Estimates for ideal, clean interfaces

1. wurtzite CuI(0001)B with a PtGe₂(110) overlayer: estimated r2SCAN+rVV10 (remark: this method failed a lab check: work of separation) work of separation 0.26 J/m²
2. Ag₃Sn(001) with a TiTc(111) overlayer: estimated r2SCAN+rVV10 work of separation 3.07 J/m²
3. P-1 HfZrO4(001) [baddeleyite (001)] on C2221 Y3TaO7(010): estimated r2SCAN+rVV10 work of separation 1.75 J/m²
4. RbLaO₂(101̄4) with a La₂TiO₅(100) overlayer: estimated r2SCAN+rVV10 work of separation 1.17 J/m²